Estimates from a network trained on simulations for materials that may not exist (not calculations):

With ML-r²SCAN, we obtain for IrLa2Y (Pnma) a ħω_p of 1.84 eV.
Calculations on Bi3CuHg2S3Te4 (P63/mmc) with ML-r²SCAN yield a ħω_p of 0.46 eV.
With ML-r²SCAN, we obtain for CrFe2Rh5 (Pbam) a ħω_p of 3.98 eV.
With ML-r2SCAN+rVV10, we obtain for BSTi2 (R-3m) a ħω_p of 4.51 eV.
Calculations on LaThSe2 (R-3m) with ML-r2SCAN+rVV10 yield a ħω_p of 4.99 eV.
Calculations on Pd6RhSb (P4/mmm) with ML-r²SCAN yield a ħω_p of 3.41 eV.
With ML-r2SCAN+rVV10, we obtain for La5Se4Sr2Te8Y5 (F-43m) a ħω_p of 2.73 eV.
Calculations on Ir2PrSi2 (Fddd) with ML-r²SCAN yield a ħω_p of 3.34 eV.
With ML-r²SCAN, we obtain for La4CTe (C2/c) a ħω_p of 1.72 eV.
With ML-r²SCAN, we obtain for S8Ti4V (R-3m) a ħω_p of 2.14 eV.
With ML-r²SCAN, we obtain for Au3Fe (Pm-3m) a ħω_p of 4.57 eV.
With ML-r²SCAN, we obtain for Co4Ge2LuMn4Si6Sr3 (I-4m2) a ħω_p of 2.22 eV.